Estimates, from a fitted model

Each compound, then its ML-estimated elastic constant C44 [GPa]
F$_2$ | 1.66
Ta2CrAl | 87
O$_7$Sc$_2$Ti$_2$ | 91
N$_5$RhSi$_3$ | 153
Tb$_{0.98}$La$_{0.02}$ | 21.3